ML estimates for materials that may not exist (not calculations)

With ML-r2SCAN, we obtain for ordered RhIn₀.₅Al₀.₅ in P4/mmm, tetragonal (remark: without LO-TO splitting) a highest zone-center phonon of 306 cm⁻¹.